Surrogate-model predictions

With ML-predicted r2SCAN, we obtain for Au migration by the interstitial mechanism in ZnSe [F-43m] (zinc-blende, charge -1) a migration barrier of 0.74 eV.
Calculations on a F–Sn defect pair (F_i–Sn_Zr) in monoclinic zirconium(IV) oxide with ML-predicted HSE06 yield a binding energy (isolated defects minus complex) for Fermi level in the middle of the gap of 0.09 eV.